P63mc GaN(10-10) on P21/c Ca3WO6(001) | ML-r2SCAN+rVV10 (remark: this method failed a lab check) | work of separation: 1.97 J/m^2
Fm-3m YN(100) on Pm-3m LaGaO3(100) | ML-r2SCAN+rVV10 (remark: this method failed a lab check) | work of separation: 1.77 J/m^2
P63/mmc V2GaC(0001) on Fm-3m PbSe(110) | ML-r2SCAN+rVV10 (remark: this method failed a lab check) | work of separation: 2.70 J/m^2
YAlO₃(100) grown on cubic CdSe(110) | ML-r2SCAN+rVV10 (remark: this method failed a lab check) | work of separation: 0.66 J/m^2
KCl(110) grown on AlAsO₄(011̄2) | ML-r2SCAN+rVV10 (remark: this method failed a lab check) | work of separation: 0.73 J/m^2
V₃B₄(001) grown on YGa₂(112̄0) | ML-r2SCAN+rVV10 (remark: this method failed a lab check) | work of separation: 3.49 J/m^2
Ag₃Sn(001) grown on cubic CdSe(110) | ML-r2SCAN+rVV10 (remark: this method failed a lab check) | work of separation: 0.67 J/m^2
MgAg(100) grown on GaAs(110) | ML-r2SCAN+rVV10 (remark: this method failed a lab check) | work of separation: 1.20 J/m^2
RuAl(110) grown on CdCN₂(011̄2) | ML-r2SCAN+rVV10 (remark: this method failed a lab check) | work of separation: 1.42 J/m^2
NbGa₃(101) grown on Zn₂SnO₄(100) [spinel (110)] | ML-r2SCAN+rVV10 (remark: this method failed a lab check) | work of separation: 2.20 J/m^2
Ru(101̄1) grown on Fe₃Al₂Si₄(010) | ML-r2SCAN+rVV10 (remark: this method failed a lab check) | work of separation: 5.00 J/m^2
ZrC(100) grown on GeF₂(011), coincidence cell 2 | ML-r2SCAN+rVV10 (remark: this method failed a lab check) | work of separation: 0.94 J/m^2
AlB₂(0001) grown on Cu₂SnTe₃(101) | ML-r2SCAN+rVV10 (remark: this method failed a lab check) | work of separation: 1.11 J/m^2
Co₂AlSi₂(112̄0) grown on Cs₂P₃(001) | ML-r2SCAN+rVV10 (remark: this method failed a lab check) | work of separation: 0.46 J/m^2
Fm-3m K2S(111) on P4mm BaTiO3(100) | ML-r2SCAN+rVV10 (remark: this method failed a lab check) | work of separation: 0.81 J/m^2
NaScO₂(101̄4) grown on GaP(110) | ML-r2SCAN+rVV10 (remark: this method failed a lab check) | work of separation: 0.57 J/m^2
Mg(0001) grown on hexagonal GaN(0001)A | ML-r2SCAN+rVV10 (remark: this method failed a lab check) | work of separation: 2.61 J/m^2
P42/mnm RuO2(100) on Fddd Ag2SeO4(011) | ML-r2SCAN+rVV10 (remark: this method failed a lab check) | work of separation: 0.87 J/m^2
tetragonal YSi₂(001) grown on Si(100) | ML-r2SCAN+rVV10 (remark: this method failed a lab check) | work of separation: 2.13 J/m^2
LiF(100) grown on OsSb₂(110) | ML-r2SCAN+rVV10 (remark: this method failed a lab check) | work of separation: 0.20 J/m^2
P4/nmm HfSiS(001) on Fd-3m YPt2(110) | ML-r2SCAN+rVV10 (remark: this method failed a lab check) | work of separation: 1.60 J/m^2
La₂Hf₂O₇(110) grown on CuGaS₂(101), coincidence cell 2 | ML-r2SCAN+rVV10 (remark: this method failed a lab check) | work of separation: 0.79 J/m^2
Ti₂GaN(0001) grown on SnO₂(100) | ML-r2SCAN+rVV10 (remark: this method failed a lab check) | work of separation: 5.56 J/m^2
SnO(001) grown on Ir(111) | ML-r2SCAN+rVV10 (remark: this method failed a lab check) | work of separation: 2.27 J/m^2